Surrogate-model predictions

Crystal, Theory, Remark, Result
Ti4O5(001)/V(100) junction, ML-predicted r2SCAN+rVV10, -, work of separation per unit area 4.57 J/m^2
interface between Zn(0001) and C49-type HfSi2(101), ML-predicted r2SCAN+rVV10, "this method has passed no lab check, and failed one on pairs that react", interface separation energy 1.78 J/m^2